Estimates for ideal, clean interfaces

[ML-estimated r2SCAN+rVV10] I4/mmm WSi2(101) on Pm-3m Mg3NF3(100) (remark: this method failed a lab check: work of separation): work of separation (WoS) = 1.3 J/m^2
[ML-estimated r2SCAN+rVV10] NdB6(111)/Ti2O(10-10) junction: work of separation (WoS) = 4.03 J/m^2
[ML-estimated r2SCAN+rVV10] YB4(100)/AlAs(111)B junction (remark: this method failed a lab check: work of separation): work of separation (WoS) = 2.13 J/m^2
[ML-estimated r2SCAN+rVV10] Pt3Si(110)/TiAl3(001) junction: work of separation (WoS) = 4.13 J/m^2
[ML-estimated r2SCAN+rVV10] P-6m2 WC(11-20) on I4/mcm Ta5Si3(110): work of separation (WoS) = 4.82 J/m^2
[ML-estimated r2SCAN+rVV10] CaHBr(001)/cubic HfO2(110) junction: work of separation (WoS) = 0.33 J/m^2
[ML-estimated r2SCAN+rVV10] P-3m1 SiTe2(0001) on P3221 CaIr2P2(0001) (remark: this method failed a lab check: work of separation): work of separation (WoS) = 1.34 J/m^2
[ML-estimated r2SCAN+rVV10] NbIr(101)/Cu(100) junction: work of separation (WoS) = 3.93 J/m^2
[ML-estimated r2SCAN+rVV10] Al(110)/LuMg(100) junction: work of separation (WoS) = 2.76 J/m^2
[ML-estimated r2SCAN+rVV10] I4/mmm ZrH2(101) on I-42d AgAlSe2(103) (remark: this method failed a lab check: work of separation): work of separation (WoS) = 1.36 J/m^2
[ML-estimated r2SCAN+rVV10] NbO(100)/AlSb(100) junction (remark: this method failed a lab check: work of separation): work of separation (WoS) = 2.63 J/m^2
[ML-estimated r2SCAN+rVV10] MnSb(10-11)/LaCu2(10-11) junction: work of separation (WoS) = 2.15 J/m^2
[ML-estimated r2SCAN+rVV10] CaTiO3(001)/perovskite CaSnO3(100) junction: work of separation (WoS) = 3 J/m^2
[ML-estimated r2SCAN+rVV10] TaB2(10-12)/RuAl(100) junction: work of separation (WoS) = 5.14 J/m^2
[ML-estimated r2SCAN+rVV10] MnAl(001)/Na(100) junction: work of separation (WoS) = 1.23 J/m^2
[ML-estimated r2SCAN+rVV10] P21/m Nb2Se3(10-1) on I41/amd CaCrO4(101) (remark: this method failed a lab check: work of separation): work of separation (WoS) = 0.53 J/m^2
[ML-estimated r2SCAN+rVV10] FePt(001)/TiAlN2(001) [rock salt (100)] junction: work of separation (WoS) = 2.83 J/m^2
[ML-estimated r2SCAN+rVV10] Zn(0001) on WSi2(110) (molybdenum disilicide structure) (remark: this method has passed no lab check, and failed one on pairs that react): interfacial cleavage energy = 2 J/m^2
[ML-estimated r2SCAN+rVV10] FePt(001)/Sr2TiO4(001) junction (remark: this method failed a lab check: work of separation): work of separation (WoS) = 0.72 J/m^2
[ML-estimated r2SCAN+rVV10] InGaO3(0001)/SrAgP(10-12) junction: work of separation (WoS) = 1.92 J/m^2
[ML-estimated r2SCAN+rVV10] PmPo(100)/PbS(100) junction (remark: this method failed a lab check: work of separation): work of separation (WoS) = 0.8 J/m^2
[ML-estimated r2SCAN+rVV10] NiSi(001)/Ac(111) junction: work of separation (WoS) = 2.68 J/m^2
[ML-estimated r2SCAN+rVV10] ZrNi3(10-10)/AlB2-type YSi2(11-20) junction: work of separation (WoS) = 3.38 J/m^2
[ML-estimated r2SCAN+rVV10] hexagonal NbN(10-12)/ZnSe(110) junction (remark: this method failed a lab check: work of separation): work of separation (WoS) = 2.31 J/m^2
[ML-estimated r2SCAN+rVV10] interface between Ce(111) and NaCl(001) (remark: this method failed a lab check: a work of adhesion's change between two substrates): interfacial cleavage energy = 0.54 J/m^2
[ML-estimated r2SCAN+rVV10] Fm-3m Mg2Ge(110) on P-3m1 Tm2O2S(0001): work of separation (WoS) = 1.19 J/m^2
[ML-estimated r2SCAN+rVV10] CaSe(100)/Cu2CdSnTe4(001) junction: work of separation (WoS) = 0.61 J/m^2
[ML-estimated r2SCAN+rVV10] Fm-3m ThGe(100) on Pm-3n V3Ge(100): work of separation (WoS) = 2.52 J/m^2
[ML-estimated r2SCAN+rVV10] Sb2Te(0001)/LuIr2(100) junction: work of separation (WoS) = 2.23 J/m^2
[ML-estimated r2SCAN+rVV10] interface between Au(111) and BaF2(110) (remark: this method failed a lab check: a work of adhesion's change between two substrates): interfacial cleavage energy = 0.39 J/m^2
[ML-estimated r2SCAN+rVV10] Fm-3m Ir(100) on P42/nmc ZrO2(001) (remark: this method failed a lab check: work of separation): work of separation (WoS) = 1.79 J/m^2
[ML-estimated r2SCAN+rVV10] Sn(101)/CdGeAs2(101) junction (remark: this method failed a lab check: work of separation): work of separation (WoS) = 0.74 J/m^2